Calculated results with some random noise added

With approximate HSE06, we obtain for S at a N site next to a missing Al atom in wurtzite AlN (P63mc) (remark: S_N–v_Al can rearrange into a lower defect) a transition level for +1/0 relative to the VBM of 2.06 eV.
With approximate HSE06, we obtain for the 1NN complex of the Zn_Sn substitutional defect with the O monovacancy in rutile SnO2 a transition level above valence band (+2/+1) of 0.21 eV.
With approximate HSE06, we obtain for the C-on-Si substitution paired with S on the O sublattice at nearest-neighbour distance in low quartz (SiO2) (remark: C_Si–S_O can rearrange into a lower defect) a binding energy associated with C_Si(0) + S_O(0) + e⁻ → C_Si–S_O(-1) of 1.57 eV.
Calculations on a vacancy left by a missing O atom with the N-on-O substitution as its nearest neighbour in polar orthorhombic HfO2 with approximate HSE06 (remark: the host may rearrange around N_O–v_O(+7); N_O–v_O(+7) may not be converged; N_O–v_O(+6) may not be converged; a level of N_O–v_O may be missing) yield a thermodynamic +7/+6 level above the valence band of 1.53 eV.